Rb2Li2PaS4 (C2/m) was studied in ML-r2SCAN+rVV10, where its effective mass of electrons equals 5.9 mₑ. Within ML-r2SCAN+rVV10, rhenium trioxide-type ReO3(110) with a Fe(110) overlayer (remark: this method failed a lab check) is found to have a work of separation W_sep of 2.31 J/m^2.